Approximate values from a learned model for known or invented materials.

## InZn2CuS4 [No. 121], Zn-on-Cu antisite defect
ML-hybrid DFT (HSE06) results
remark: further charges may be stable
(+1/0) defect level above the top of the valence band: 2.01 eV

## Y2O3 [No. 206], Zr-on-Y substitution
ML-hybrid DFT (HSE06) results
remark: further charges may be stable
(+1/0) defect level above the top of the valence band: 4.96 eV

## Zn7MgO8 [No. 8], Co-on-Mg substitution
ML-hybrid DFT (HSE06) results
remark: further charges may be stable
(+1/0) defect level above the top of the valence band: 1.09 eV

## MgSiP2 [I-42d], Mg vacancy
ML-hybrid DFT (HSE06) results
remark: further charges may be stable
(+1/0) defect level above the top of the valence band: 0.49 eV

## Ga2Li8As2S3 [No. 164], As-on-Li antisite defect
ML-hybrid DFT (HSE06) results
remark: further charges may be stable
(+1/0) defect level above the top of the valence band: 0.58 eV

## double perovskite MoMgSr2O6 [No. 87], Ag-on-O substitution
ML-r2SCAN with HSE06 band edges results
remark: further charges may be stable
(+1/0) defect level above the top of the valence band: 2.78 eV

## GaPt2Zr2Sb [No. 122], Te-on-Sb substitution
ML-r2SCAN with HSE06 band edges results
remark: further charges may be stable
(+1/0) defect level above the top of the valence band: 1.38 eV

## GaV3Nb2O14 [No. 14], vanadium-on-Nb antisite defect
ML-r2SCAN with HSE06 band edges results
remark: further charges may be stable
(+1/0) defect level above the top of the valence band: 1.21 eV

## SrHfTe3 [Pnma], Hf on Sr's site
ML-hybrid DFT (HSE06) results
remark: further charges may be stable
(+1/0) defect level above the top of the valence band: 0.63 eV

## SnZnP2 [No. 122], Sb-on-Sn substitution
ML-hybrid DFT (HSE06) results
remark: further charges may be stable
(+1/0) defect level above the top of the valence band: 1.31 eV

## LiCs2F3 [No. 12], Li self-interstitial
ML-r2SCAN with HSE06 band edges results
remark: further charges may be stable
(+1/0) defect level above the top of the valence band: 7.29 eV

## Ag2ZnSnS4 [I-4], Al on Zn's site
ML-r2SCAN with HSE06 band edges results
remark: further charges may be stable
(+1/0) defect level above the top of the valence band: 1.61 eV

## CdHgBe2S4 [No. 121], In-on-Cd substitution
ML-DD-RSH-CAM results
remark: further charges may be stable
(+1/0) defect level above the top of the valence band: 3.03 eV

## Mo2ZnO7 [No. 4], H in an interstitial position
ML-DD-RSH-CAM results
remark: further charges may be stable
(+1/0) defect level above the top of the valence band: 4.80 eV

## Mg2SnS4 [Pnma], S vacancy
ML-r2SCAN with HSE06 band edges results
remark: further charges may be stable
(+1/0) defect level above the top of the valence band: 1.07 eV

## Bi2O3 [No. 206], O self-interstitial
ML-r2SCAN with HSE06 band edges results
remark: further charges may be stable
(+1/0) defect level above the top of the valence band: 0.58 eV